TiZn3/GaN(000-1) was studied in ML-r2SCAN meta-GGA, where its specific interface energy γi equals 0.33 J m-2.